# Predictions of a model fitted to DFT for known or invented materials (not simulated directly)

According to ML-r2SCAN, orthorhombic Mn3Zn in Pmmn, #59 has a lead of parallel spins over the best other order of -161 meV per magnetic atom.